Approximate values: calculated results with some random noise added.

At the approximate r²SCAN+rVV10 with HSE06 band edges level, the p-type SBH for tetragonal ZrO2(001) contacted by V2GaC(0001) (remark: this method failed a lab check: a barrier's change between two metals on one substrate) is 4.98 eV.
If approximate r²SCAN+rVV10 with HSE06 band edges is used for Cmcm YGe3(010) on R-3 BiI3(01-12) (remark: this method failed a lab check: a barrier's change between two metals on one substrate), the resulting p-type SBH is about 2.6 eV.
In the approximate r²SCAN with HSE06 band edges description of Nb3Ba on amorphous SiO2 (remark: a learned potential made the glass; doubtful), the p-type SBH is about 5.9 eV.
In this work, the p-type SBH for a film of Ni3Sn4 on Ga2AsSb(001) (remark: this method failed its lab check) at the approximate r²SCAN with HSE06 band edges level is about 0.00 eV.
System: NaI(100) contacted by AuSn4(010) (remark: this method failed a lab check: a barrier's change between two metals on one substrate); functional: approximate r²SCAN+rVV10 with HSE06 band edges; p-type SBH: 2.39 eV.
For Fm-3m PaN(100) on Fm-3m LaN(100) (remark: this method failed a lab check: a barrier's change between two metals on one substrate), the p-type SBH at the approximate r²SCAN+rVV10 with HSE06 band edges level of theory is about 1.5 eV.
For Ca2SiO4(100) contacted by VB(111) (remark: this method failed a lab check: a barrier's change between two metals on one substrate), the p-type SBH at the approximate r²SCAN+rVV10 with HSE06 band edges level of theory is about 3.7 eV.
